Estimates, from a fitted model

# ML-estimated formation enthalpy [eV/atom]; ML-estimated modulus of rigidity [GPa]; ML-estimated Debye temperature θ_D [K]
Cl3 Gd1 H3 N1, -1.50 13 260
CuAl3, -0.13 45 450
Li9 O10 Sr1 Y3, -2.77 64 600
Mn₀.₀₂Ga₀.₉₈C, 0.19 79 510
Pd4 Ta3, -0.37 69 280
Sr2CoVO6, -2.62 66 450
As4 Fe1 S7, -0.25 19 250
N2 Na12 Nb4 O19 P4, -2.37 32 420
Sb1 Te1, -0.12 18 170
Be2 Fe3 P3 S12 Te2, -0.56 20 280
Co1 F1, -1.59 34 370
Br1 Gd3 O4, -3.60 43 300
K5 Si3, -0.12 8 230
LaCoSe2.6928S0.2992, -1.29 32 250
Br1 Re1, -0.20 19 160
Al5Ge4 (Pnma), -0.08 41 380
Fe2 Mn1 Mo1 O9 Y2, -2.57 50 430
P3 Tb1, -0.90 45 340
Ho1 O1, -3.12 90 360
F7 Ge1 Rb3, -2.95 13 240
Cd₀.₃Fe₀.₇Se₀.₉₆₃, -0.44 17 200
As1 Nb2, -0.58 90 380
F3 Li1 Zn1, -2.86 39 460
Ba3 Nb4, 0.15 14 160